Machine-learning estimates, not calculations

Within ML-estimated r²SCAN+rVV10, the trigonal Sm$_{2}$O$_{2}$S(01-11)/tetragonal PtS(112) interface is found to have a work of separation of 1 J/m^2.
Ga(010) bonded to Ti-terminated Ti$_{2}$AlN(0001) was studied in ML-estimated r²SCAN+rVV10 (remark: this method has passed no lab check, and failed one on pairs that react), where its work of separation equals 3.9 J/m^2.
the tetragonal MnPd(110)/hexagonal Tb(0001) interface was studied in ML-estimated r²SCAN+rVV10, where its work of separation equals 3.3 J/m^2.
P63/mmc PdTe(0001) on P6/mmm ThNi2(10-10) was studied in ML-estimated r²SCAN+rVV10, where its work of separation equals 3.6 J/m^2.
P63/mmc Zn(0001) on R-3m Ba2PCl(10-14) was studied in ML-estimated r²SCAN+rVV10 (remark: this method failed a lab check: work of separation), where its work of separation equals 0.9 J/m^2.
the fcc Co(100)/γ′-Cu$_{3}$Al(001) interface was studied in ML-estimated r²SCAN+rVV10, where its work of separation equals 3.7 J/m^2.
Within ML-estimated r²SCAN+rVV10, the cubic MgPd(111)/trigonal ZrS$_{2}$(0001) interface (remark: this method failed a lab check: work of separation) is found to have a work of separation of 1.3 J/m^2.
Within ML-estimated r²SCAN+rVV10, the pyrite-type CuS$_{2}$(100)/Pu2C3-type Y$_{2}$C$_{3}$(100) interface is found to have a work of separation of 3 J/m^2.
Within ML-estimated r²SCAN+rVV10, Ir(001) bonded to OsO$_{2}$(110) (remark: this method has passed no lab check, and failed one on pairs that react) is found to have a work of separation of 2.7 J/m^2.
Ir(111) bonded to B-terminated ScB$_{2}$(0001) was studied in ML-estimated r²SCAN+rVV10 (remark: this method has passed no lab check, and failed one on pairs that react), where its work of separation equals 5.2 J/m^2.
the orthorhombic FeB(001)/hexagonal SrAg$_{5}$(11-21) interface was studied in ML-estimated r²SCAN+rVV10, where its work of separation equals 2.1 J/m^2.
Within ML-estimated r²SCAN+rVV10, the tetragonal Zr$_{5}$Te$_{4}$(100)/cubic PtSn$_{2}$(111) interface is found to have a work of separation of 0.6 J/m^2.
Within ML-estimated r²SCAN+rVV10, Au(001) on SrMoO3(110) (cubic perovskite structure) (remark: this method has passed no lab check, and failed one on pairs that react) is found to have a work of separation of 1.4 J/m^2.
the cubic Fe(110)/tetragonal MnPd(001) interface was studied in ML-estimated r²SCAN+rVV10, where its work of separation equals 4.6 J/m^2.
Within ML-estimated r²SCAN+rVV10, P63/mmc NiAs(10-10) on C2/m TaSb2(001) is found to have a work of separation of 2.5 J/m^2.
the TaN(10-11) (P-62m)/bcc Li(110) interface was studied in ML-estimated r²SCAN+rVV10, where its work of separation equals 2.2 J/m^2.